Learned estimates of DFT results for possibly hypothetical materials (not calculations).

We ran ML-r2SCAN+rVV10 on Ge12H23BrO3 in P-1 and found that its predicted minimum direct band gap is 3.19 eV. When Sc2Cd4Cu2HgPt in I4/mmm is calculated with ML-DFT (r2SCAN), the average interband contribution to Im(ε) in the 800–2500 nm range is 38.6. When Cr4V2InZn in R-3m is calculated with ML-DFT (r2SCAN), the B/G ratio is 1.49. We ran ML-DFT (r2SCAN) on ThSn4Hg3Pd3 in P63/mmc and found that its mean sound speed is 1.58 km s⁻¹.